ML estimates for real and hypothetical materials

When phosphorus replacing oxygen (PO) in BaO2 (barium dioxide) (Pnma) is calculated with ML-HSE (remark: further charges may be stable), the transition level above valence band (0/-1) is 2.86 eV.